A fitted model's guesses for possibly hypothetical materials (not simulated directly)

Q: What does ML-DFT (r2SCAN) give for CrPd<sub>2</sub> in P-3m1, No. 164?
A: The reflectance at the dip is 52.9 %.